Machine-learning estimates, not calculations

{"compound": "monoclinic Ga2O3", "system": "(Be_Ga–P_Ga) defect complex", "method": "estimated HSE06 hybrid DFT", "remark": "shallow levels aren't counted", "transition level above valence band (+1/-1) [eV]": 4.06}
{"compound": "Si", "system": "(F_Si–Ga_Si) defect complex", "method": "estimated HSE06 hybrid DFT", "remark": "shallow levels aren't counted", "transition level above valence band (+2/+1) [eV]": 0.5}
{"compound": "hexagonal La2O3", "space_group": "No. 164", "system": "(As_O–Sr_La) defect complex", "method": "estimated HSE06 hybrid DFT", "remark": "shallow levels aren't counted", "transition level above valence band (+4/+2) [eV]": 1.92}
{"compound": "2H-MoS2", "space_group": "P63/mmc", "system": "Sr on Mo's site next to W on Mo's site", "method": "ML-estimated HSE06 hybrid DFT", "remark": "shallow levels aren't counted", "transition level above valence band (0/-1) [eV]": 0.33}
{"compound": "GaN", "system": "(As_N–Te_N) defect complex", "method": "surrogate HSE06 hybrid DFT", "binding energy (positive if they attract) (As_N(0) + Te_N(+1) → As_N–Te_N(+1)) [eV]": 0.07}
{"compound": "monoclinic ordered Hf0.5Zr0.5O2", "space_group": "No. 7", "system": "(Sb_Zr–F_i) defect complex, an ordered alloy", "method": "surrogate HSE06 hybrid DFT", "binding energy (positive if they attract) (Sb_Zr(+1) + F_i(-1) → Sb_Zr–F_i(0)) [eV]": 0.3}
{"compound": "hexagonal SiC", "space_group": "No. 186", "system": "diffusion of the Zn_C-Va_C complex, 4H, charge state -4", "method": "ML-estimated r2SCAN meta-GGA", "migration barrier [eV]": 4.07}
{"compound": "AlAs", "system": "interstitial W diffusion, charge state +2", "method": "surrogate HSE06 hybrid DFT", "migration barrier [eV]": 1.56}